In place of calculations or measurements, all entries below give a machine-learned model's estimate of what the named method would yield. Some random noise has been added.

As for one gold atom adsorbed on the sheet and a single silicon atom replacing W on neighbouring sites in 1L WSe₂, the pair binding energy (energy of the isolated neutral defects minus that of the neutral pair) with surrogate HSE06 hybrid DFT comes out at 1.4 eV.
Q: What is the surrogate HSE06 hybrid DFT E_bind (positive if bound) for neutral pair from neutral constituents for V(Al)–Mn(Al) in rhombohedral AlLaO3 (R-3c, no. 167)? A: 1.3 eV.
Q: What is the surrogate HSE06 hybrid DFT pair binding energy (positive = bound) for neutral pair from neutral constituents for a missing C atom complexed with Cr at the Si position (v_C–Cr_Si) in 4H-CSi? A: 2.9 eV.
The surrogate HSE06 hybrid DFT result for the Eb (neutral pair from neutral constituents, isolated defects minus complex) of Li_{Cd}-Va_{Cd} in zinc-blende cadmium(II) telluride (F-43m, No. 216) is -0.2 eV.
The surrogate HSE06 hybrid DFT prediction for the defect-defect binding energy of one nickel atom adsorbed on the sheet next to one lithium atom adsorbed on the sheet in 1L MoS₂ (remark: all defects neutral) is 1.37 eV.
Q: What is the surrogate HSE06 hybrid DFT binding energy of the complex (positive if bound) for neutral pair from neutral constituents for Ca on Ga's site next to interstitial C in zinc-blende GaSb (F-43m)? A: 1.4 eV.
As for a Sb atom occupying an O lattice site next to a Mo interstitial defect in HfSiO4 (I41/amd, no. 141), the binding energy of the complex for neutral defects (positive = bound) with surrogate HSE06 hybrid DFT comes out at 5.08 eV.
The surrogate HSE06 hybrid DFT functional places the neutral complex binding energy for the nearest-neighbour configuration of lithium on the W sublattice and ruthenium at a site normally held by W in 1L WSe₂ at 1.1 eV.
At the surrogate HSE06 hybrid DFT level, the binding energy (positive if they attract) (between neutral defects) for a nearest-neighbor V_{Ga}–Re_{Ga} pair in CuAu-I ordered In0.5Ga0.5As (P-4m2, ordered alloy) is about 0.8 eV.
As for the complex formed by a Hf interstitial defect and a Pt-on-Ce substitution in fluorite ceric oxide, the complex binding energy for neutral defects (positive = bound) with surrogate HSE06 hybrid DFT comes out at 4.54 eV.
With the surrogate HSE06 hybrid DFT functional, the binding energy (positive if they attract) (between neutral defects) for a Br-on-As substitution next to a Co-on-Ga substitution in CuAu-I ordered InGaAs$_{2}$ (chemically ordered alloy) works out to 0.1 eV.
Within surrogate HSE06 hybrid DFT, the binding energy for neutral defects (energy released on pairing) for a pair made of a Ti interstitial defect and a missing Sb atom in gallium antimonide-I comes to 1.8 eV.
The binding energy (positive if they attract) (between neutral defects) obtained with surrogate HSE06 hybrid DFT for a nearest-neighbor H(F)–Hf(i) pair in fluorite CaF2 is 2.4 eV.
What does surrogate HSE06 hybrid DFT give for the E_bind (neutral defects, isolated defects minus complex) of a vacancy of S next to interstitial Ni in 2H-MoS2 (P63/mmc)? about 1.0 eV.
Note that the surrogate HSE06 hybrid DFT binding energy for neutral defects (> 0 is attractive) for a Si–Pd defect pair (SiN–PdGa) in wurtzite gallium(III) nitride (P63mc) is 2.4 eV.
The surrogate HSE06 hybrid DFT value of the Eb (neutral pair from neutral constituents, positive if bound) for a hafnium substitutional on gallium neighboring the copper interstitial in CuAu-I ordered GaInAs2 (P-4m2, an ordered alloy) is about 0.5 eV.
Here the binding energy (neutral pair from neutral constituents, positive = bound) for sulfur replacing nitrogen neighboring a sulfur interstitial in h-BN is given by surrogate HSE06 hybrid DFT as about 5.4 eV.
